ML-r²SCAN and r²SCAN+rVV10 predicts that rhombohedral ordered Sn₀.₇₅Ge₀.₂₅S in R3 has a static relative permittivity of 19.1.